Rough figures, taken from calculations and perturbed at random

- β-Ga2O3, Be_{Ga}-Zn_{Ga} pair: approximate HSE06 hybrid DFT (remark: the host may rearrange around Be_Ga–Zn_Ga(+1)) binding energy of the complex for Be_{Ga}^0 + Zn_{Ga}^+1 ⇌ (Be_{Ga}–Zn_{Ga})^+1 (positive = bound) 0.73 eV
- 4H-SiC (space group P63mc), B_{Si}-P_{Si} pair: approximate HSE06 hybrid DFT binding energy of the complex for p-type limit, E_F = E_v (positive = bound) 0.41 eV
- α-GaN, Ca_{Ga}-Zn_{Ga} pair: approximate HSE06 hybrid DFT binding energy of the complex for Ca_{Ga}^0 + Zn_{Ga}^-1 ⇌ (Ca_{Ga}–Zn_{Ga})^-1 (positive = bound) 0.74 eV
- Ge-I, Si_{Ge}-v_{Ge} pair: approximate HSE06 hybrid DFT binding energy of the complex for Si_{Ge}^0 + v_{Ge}^-2 ⇌ (Si_{Ge}–v_{Ge})^-2 (positive = bound) -0.58 eV
- cubic GaAs, In_{Ga}-v_{Ga} pair: approximate HSE06 hybrid DFT (remark: In_Ga–v_Ga can rearrange into a lower defect; v_Ga can rearrange into a lower defect) binding energy of the complex for In_{Ga}^0 + v_{Ga}^-1 ⇌ (In_{Ga}–v_{Ga})^-1 (positive = bound) 0.11 eV
- monoclinic ZrO2, F_{O}-Ga_{Zr} pair: approximate HSE06 hybrid DFT binding energy of the complex for neutral defects (positive = bound) 5.08 eV
- monoclinic HfO2 (space group P21/c), H_{i}-O_{i} pair: approximate HSE06 hybrid DFT binding energy of the complex for H_{i}^-1 + O_{i}^-2 ⇌ (H_{i}–O_{i})^-3 (positive = bound) 0.08 eV
- α-Al2O3 (space group R-3c), Ti_{Al}-Zn_{Al} pair: approximate HSE06 hybrid DFT binding energy of the complex for Ti_{Al}^0 + Zn_{Al}^-1 ⇌ (Ti_{Al}–Zn_{Al})^-1 (positive = bound) 0.08 eV
- 2H-AlN, Li_{Al}-Zn_{Al} pair: approximate HSE06 hybrid DFT binding energy of the complex for neutral defects (positive = bound) 0.52 eV
- α-quartz SiO2 (space group P3221), Zr on Si's site next to Zr on Si's site: approximate HSE06 hybrid DFT binding energy of the complex for Zr_{Si}^0 + Zr_{Si}^0 + h⁺ ⇌ (Zr_{Si}–Zr_{Si})^+1 (positive = bound) 0.52 eV
- diamond cubic Si (space group Fd-3m), Sb_{Si}-Se_{Si} pair: approximate HSE06 hybrid DFT binding energy of the complex for p-type limit, E_F = E_v (positive = bound) -0.88 eV
- zinc-blende InP (space group F-43m), Mg on In's site next to P on In's site: approximate HSE06 hybrid DFT binding energy of the complex for neutral defects (positive = bound) 0.75 eV